Estimates, from a fitted model

For each compound: ML-estimated band gap [eV]; ML-estimated formation enthalpy [eV/atom]
Na2PtCl6 = 2.0 -1.29
AgPrO2 = 3.3 -2.35
Cs2SnBr5.2Cl0.8 = 3.1 -1.53
Mg0.2Mn0.8SiN2 = 3.7 -1.09
CsGa = 1.0 -0.22
Sr8Co3Cu3W3O23 = 2.2 -2.42
Bi2Se2.94S0.06 = 0.42 -0.28
K2ZnTe2O6 = 4.1 -1.58
Co3Ag2Ge2S8 = 1.7 -0.46
MgAl2Se4 = 3.5 -1.24
Zn0.6Cd0.4Se = 2.2 -0.80
KH2(ClO3)3 = 8.0 -0.50
Dy2MgSe4 = 2.5 -1.92
Ca3Zn3Sb3P = 0.41 -0.77
P1.4As0.6La = 0.57 -1.20
Ce0.01Lu0.99H3O3 = 5.6 -2.07
EuMgW2O8 = 2.8 -2.74
Eu0.6Sr0.4H2 = 1.8 -0.68
MnSiAg2S4 (Pmn2_1) = 2.7 -0.66
IS = 2.3 0.05
EuTi0.77Nb0.23O3 = 1.3 -3.41
Ca2Mg5Si7.85Ge0.15O22F2 = 7.9 -3.30
Rb2ZnSn3S8 = 2.6 -0.86
Ag3SbSe3 = 1.6 -0.18